Surrogate-model predictions

Formula & Theory & Remark & Work of separation [J/m²] \\
\hline
La(001) coating on Ni2Si(210) (Co2Si structure) & estimated r²SCAN+rVV10 & this method has passed no lab check, and failed one on pairs that react & 2.9 \\
hexagonal TaGe2(0001) on a hexagonal Sm(0001) substrate & estimated r²SCAN+rVV10 & - & 2.96 \\
cubic MgAu(110) on a cubic TaN(100) substrate & estimated r²SCAN+rVV10 & - & 1.69 \\
cubic Co(100) on a rhombohedral NiS(02-21) substrate & estimated r²SCAN+rVV10 & - & 2.75 \\
rhombohedral PtCoO2(01-12) on a hexagonal Be(10-10) substrate & estimated r²SCAN+rVV10 & - & 2.89 \\
C2/m Ni3Sn4(100) on Fm-3m RbF(100) & estimated r²SCAN+rVV10 & this method failed a lab check: work of separation & 0.69 \\
hexagonal NbAu2(10-11) on a cubic NdHg(100) substrate & estimated r²SCAN+rVV10 & - & 3 \\
Fm-3m NiSi2(111) on R-3m PtTe(0001) & estimated r²SCAN+rVV10 & - & 1.07 \\